Surrogate-model predictions

Compound  Space group  Case  Theory  Result
3C-SiC  -  beryllium atom at an interstitial site next to a potassium atom at an interstitial site  surrogate HSE06  charge-conserving binding energy for Be_i(+2) + K_i(+1) → Be_i–K_i(+3) -0.68 eV
HfZrO4  Pc  Li_Hf substitutional defect immediately neighbouring the Zn-on-Hf substitution, an ordered alloy  ML-predicted HSE06  charge-conserving binding energy for Li_Hf(0) + Zn_Hf(-1) → Li_Hf–Zn_Hf(-1) 1.3 eV
baddeleyite-type HfO2  -  Cd on Hf's site next to N on O's site  ML-estimated HSE06  binding energy of the complex formed via Cd_Hf(0) + N_O(+5) → Cd_Hf–N_O(+5) 1.95 eV
BN  F-43m  C replacing a B atom next to Hf substituting for B  surrogate HSE06  charge-neutral pair binding energy 2.3 eV